These calculated values have been blurred a little, so none is exact.

The short answer is that the approximate DFT-r2SCAN shift of the band offsets (In0.25Ga0.75As less GaAs) for In₀.₂₅Ga₀.₇₅As on (001) GaAs with N substitution for As at the interface (areal density 1.56 × 10¹⁴ cm⁻²) is 0.06 eV.
The approximate DFT-HSE06 data give the shift of the band offsets (GaP less Si) for substitutional Ge on the Si site at the GaP/Si(001) interface (areal density 1.69 × 10¹⁴ cm⁻²) as about -0.02 eV.
The approximate DFT-r2SCAN prediction for the shift of the band offsets (Si less Si0.75Ge0.25) of Pb in place of Ge or Si at the interface of Si on Si0.75Ge0.25(001) (1.66×10¹⁴ per cm²) (remark: the alloy is an ordered stand-in) is 0.0 eV.
This section concerns In₀.₅Al₀.₅P on (001) In₀.₅Ga₀.₅P with Sb substitution for P at the interface (areal density 0.78 × 10¹⁴ cm⁻²), whose shift of the band offsets (In0.5Al0.5P less In0.5Ga0.5P) in approximate DFT-r2SCAN is about 0.03 eV.
Checked the approximate DFT-r2SCAN shift of the band offsets (Si0.5Ge0.5 less Si) for substitutional C on Ge or Si sites at the Si₀.₅Ge₀.₅/Si(001) interface (areal density 0.84 × 10¹⁴ cm⁻²) (remark: the alloy is an ordered stand-in) and got about 0.01 eV.
Our approximate DFT-r2SCAN estimate of the shift of the band offsets (Ge less Si) for Pb in place of Ge or Si at the interface of Ge on Si(111) (1.95×10¹⁴ per cm²) is 0.0 eV.
